Formula & Symmetry & Case & Functional & Remark & Result \\
\hline
Sr2BiV3O11 & P-1 & Mn on V's site & ML-r²SCAN with HSE06 band edges & further charges may be stable & transition level ε(−/0) measured from the VBM 2.74 eV \\
TiTeF₈ & Pbca, no. 61 & - & ML-r²SCAN+rVV10 & - & estimated band gap 4.36 eV \\
BaAgN & F-43m & - & ML-r²SCAN and r²SCAN+rVV10 & - & low-frequency dielectric constant 23.5 \\
Hf₁₄CeReO₃₂ & Aea2, no. 41 & (131) slab & ML-DFT (r2SCAN) & - & specific surface energy 1.46 J m⁻² \\
I-42d MgGeP2(110) on F-43m BAs(110) & - & - & ML-r²SCAN+rVV10 with HSE06 band edges & - & hole barrier from MgGeP₂ into BAs -0.92 eV \\
(Nb,Ag)Ox-inserted amorphous SiO₂/HfO₂ (inserted cations: 75% Nb, 25% Ag) & - & - & ML-DFT (r2SCAN) & a learned potential made the glass; this method failed a lab check; the HfO2 is largely crystalline & change in threshold voltage -0.443 V \\
GdNi4Cd & F-43m & - & ML-DFT (r2SCAN) & - & E_f -0.29 eV per atom \\
FrAgPbSe₂ & C2/m, no. 12 & - & ML-r²SCAN+rVV10 & - & electron effective mass 0.38 m_e \\
Pt & Fm-3m & dilute Co solute & ML-DFT (r2SCAN) & - & ΔH_sol (elemental solute reference) -0.65 eV \\
NaNb₂PS₁₀ & C2/c, no. 15 & - & ML-r²SCAN+rVV10 & - & electron effective mass 4.8 m_e \\
Li₃Be₈BTe₆S₅ & P4̄m2, no. 115 & - & ML-DFT (r2SCAN) & - & high-frequency dielectric constant ε∞ 5.67 \\
LaScO₃/PbSnO₃, pseudomorphic on KNbO₃(001) & - & - & an ML model of a dielectric-dependent hybrid+SOC & this method failed a lab check & electron barrier from LaScO₃ into PbSnO₃ -2.59 eV \\
Bi₅Se₈ & F4̄3m, no. 216 & (100) slab & ML-r²SCAN+rVV10 & - & WF 5.39 eV \\
CdSe (100) [F4̄3m]/SrAgP (101̄4) [P6₃/mmc] junction & - & - & ML-r²SCAN+rVV10 & this method failed a lab check & work of separation 1.15 J m⁻² \\
Ba₄AgAuO₆ & Cmcm, no. 63 & Br_O center & ML-DD-RSH-CAM & further charges may be stable & transition level ε(0/+) measured from the VBM 2.54 eV \\
Cs₈Ag₈Bi₇TlBr₄₀ & P1̄, no. 2 & (112) slab & ML-DFT (r2SCAN) & - & ionization potential (IP) 6.06 eV \\
V2As & Pnma & - & ML-DFT (r2SCAN) & - & average linear thermal expansion coefficient at 300 K 10.1 ppm/K \\
amorphous Ti51Si43Ta6 oxynitride with 6% N & - & - & ML-DFT (r2SCAN) & a learned potential made the glass & estimated band gap Eg including band-tail states 2.64 eV \\
Ti3Rh5 on diamond(110) & - & - & ML-r²SCAN with HSE06 band edges & this method failed a lab check & n-type Schottky barrier 4.31 eV \\
P63mc CdSe(10-10) on P213 RuSi(110) & - & - & ML-r²SCAN+rVV10 with HSE06 band edges & - & hole barrier from CdSe into RuSi -1.11 eV \\
Ba₃B₂S₆ & C2/c, no. 15 & - & ML-r²SCAN+rVV10 & without LO-TO splitting & ω_max(Γ) 859 cm-1 \\
LaBiS₃ & P2₁/c, no. 14 & La interstitial migration, ion charge: 3, path: the easiest & ML-HSE06 on a learned potential's paths & - & migration energy 1.23 eV \\
Pb₂BiVO₆ & Cmc2₁, no. 36 & (110) slab & ML-DFT (r2SCAN) & - & ionization potential (IP) 5.67 eV \\
ML TiS₃ on a Ni (111) electrode & - & - & ML-r²SCAN+rVV10 with HSE06 band edges & this method failed a lab check & n-type Schottky barrier 0.19 eV \\
Y₂SnGe₂ & Cmmm, no. 65 & - & ML-DFT (r2SCAN) & - & G 30.6 GPa \\
strontium dialuminate & C2/c, no. 15 & Sm_Sr center, under the most favorable growth conditions for the defect & ML-r²SCAN with HSE06 band edges & further charges may be stable & defect formation enthalpy with the Fermi energy at midgap -0.87 eV \\
Cs2Au2ZrS4 & C222 & - & ML-r²SCAN+rVV10 & - & electron effective mass 0.45 m_e \\
palladium antimonide & P6₃/mmc, no. 194 & - & ML-r²SCAN+rVV10, quasi-harmonic to first order & - & r2SCAN-calculated average linear thermal expansivity at T = 300 K 12.3 ppm/K \\
SrSc2Ni9 & R-3m & Ni migration by the vacancy mechanism, path: the easiest & ML-r²SCAN on a learned potential's paths & - & migration energy 1.24 eV \\
BaNdGaO₄ & P2₁2₁2₁, no. 19 & Sc_Ga center, under the most favorable growth conditions for the defect & ML-r²SCAN with HSE06 band edges & further charges may be stable & defect formation enthalpy with the Fermi energy at midgap 0.61 eV \\
SrSe2 & Pnma & - & ML-hybrid DFT (HSE06) & - & estimated band gap 1.13 eV \\
Si₀.₄₈La₀.₂₈Hf₀.₂₄O₁.₈₆ glass & - & - & ML-r²SCAN+rVV10 & a learned potential made the glass & energy of formation -3.40 eV per atom \\